Estimated by a model fitted to DFT

According to ML-estimated HSE06, the Hf_Ga-K_Zn pair in InGaZnO4 (space group P2/m) (an ordered alloy) (remark: shallow levels aren't counted) has a +2/+1 thermodynamic level (from VBM) of 0.33 eV.

At the ML-estimated HSE06 level, Nb at a site normally held by In and one Si atom in place of a host In atom on neighbouring sites in zinc-blende InP (space group F-43m) (remark: shallow levels aren't counted) shows a transition level for +2/+1 relative to the VBM of 0.73 eV.

According to ML-HSE06, substitutional La on the Y site immediately neighbouring Zn at a site normally held by Y in cubic Y2O3 (remark: shallow levels aren't counted) has a +1/0 charge-state transition energy above the VBM of 0.93 eV.

At the ML-HSE06 level, a complex of Cl at an interstitial site and P occupying one C site at nearest-neighbour separation in 4H-SiC (remark: shallow levels aren't counted) shows a transition level above valence band (+2/0) of 1.86 eV.